Output of a DFT surrogate for materials that may not exist (not first-principles results):

- a-B36N27Zn20H17 (density 2.636 g/cm³): ML-r2SCAN+rVV10 (remark: a learned potential made the glass) formation energy -0.35 eV atom⁻¹